Every entry in this file is a machine-learned estimate of what the listed functional would return, not a calculated or measured result. Some random noise has been added.

If you need the impurity-modified work of separation for Au (111) on TiSi (001) with B impurities at 6.4e14 cm⁻² trapped beneath the film (remark: this method has passed no lab check, and failed one on pairs that react), ML-estimated r2SCAN+rVV10 gives 2.14 J/m2.
Evaluating the relaxed separation work for the Ru (0001)/Nb$_2$O$_5$ (111) interface after the addition of a sheet density of 2.0e14 B atoms per cm² (remark: this method failed a lab check: a work of adhesion's change between two substrates) with ML-estimated r2SCAN+rVV10 gives 1.8 J/m2.
With exchange and correlation described by ML-estimated r2SCAN+rVV10, the relaxed interfacial work of separation for Pt (111) in contact with baddeleyite-type HfO$_2$ ($\bar{1}$11) across an interface containing Al impurities at 5.7e14 cm⁻² (remark: this method failed a lab check: a work of adhesion's change between two substrates) is 1.71 J/m2.
ML-estimated r²SCAN relaxed separation work (lower of the values for leaving the impurity on the film or on the substrate) for In (101) on B-terminated MgB$_2$ (0001) with Cr at a coverage of 0.88 ML between them (remark: not checked against measurements): 2.46 J/m2.
The work of separation for the interface between V (110) and PbF$_2$ (111) containing 11.1 atoms of F per square nanometre (remark: this method failed a lab check: a work of adhesion's change between two substrates), according to ML-estimated r2SCAN+rVV10, is 0.8 J/m2.
The ML-estimated r2SCAN+rVV10 data give the relaxed work of separation for the interface between In (101) and ZrSi$_2$ (001) containing 12.8 atoms of Cl per square nanometre (remark: this method has passed no lab check, and failed one on pairs that react) as about 0.8 J/m2.
Within the ML-estimated r2SCAN+rVV10 approximation, the work of separation (relaxed, with the impurity staying on whichever surface gives the lower energy) for Ag (111) on Ni$_2$Si (210) with 12.1 atoms/nm² of F where the two meet (remark: this method has passed no lab check, and failed one on pairs that react) takes the value 0.9 J/m2.
Applied to the In (101)/TaN-terminated Ta$_2$N ($\bar{1}$2$\bar{1}$1) stack with 11.8 atoms of C per square nanometre between the layers (remark: this method has passed no lab check, and failed one on pairs that react), ML-estimated r2SCAN+rVV10 gives the relaxed film-substrate work of separation as 0.9 J/m2.
Within ML-estimated r2SCAN+rVV10, the impurity-modified work of separation for Cu (111) bonded to Pd$_2$Si (10$\bar{1}$1) with 5.9e14 O atoms per square centimetre in between (remark: this method has passed no lab check, and failed one on pairs that react) comes to 2.0 J/m2.
Using ML-estimated r2SCAN+rVV10, we find that the relaxed separation energy per unit area for Cu (001) in contact with MgB$_2$ (10$\bar{1}$1) across an interface containing 1/2 ML of B (remark: this method has passed no lab check, and failed one on pairs that react) is 2.9 J/m2.
Method: ML-estimated r2SCAN+rVV10; property: interfacial work of separation (both surfaces relaxed, impurity retained by the one that binds it more strongly); structure: TiN (001) coated with Ir (001), with a sheet density of 8.7e14 B atoms per cm² at the boundary (remark: this method has passed no lab check, and failed one on pairs that react); value: 3.10 J/m2.
Question: For Ta-terminated ε-TaN-type TaN (0001) covered first with 4.3 atoms/nm² of P and then with Ni (001) (remark: not checked against measurements), what is the relaxed separation energy per unit area in ML-estimated r²SCAN? Answer: 4.9 J/m2.
Evaluating the relaxed work of adhesion for Sn (100) bonded to HfN (001) with 8.0e14 atoms/cm² of H in between (remark: not checked against measurements) with ML-estimated r²SCAN gives about 0.7 J/m2.
Going by ML-estimated r2SCAN+rVV10, the work of separation (relaxed separated slabs minus the joined interface, per unit area, with the impurity on its preferred side) for the Pd (001)/ZnO (10$\bar{1}$0) stack with 6.0e14 atoms/cm² of O between the layers (remark: this method failed a lab check: a work of adhesion's change between two substrates) should be 1.2 J/m2.
In the case of the Cu (111)/Ti-terminated Ti$_5$Si$_3$ (10$\bar{1}$1) boundary decorated with 4.9 P atoms per square nanometre (remark: this method has passed no lab check, and failed one on pairs that react), the relaxed work of separation (impurity left on the energetically preferred surface) from ML-estimated r2SCAN+rVV10 is 2.1 J/m2.
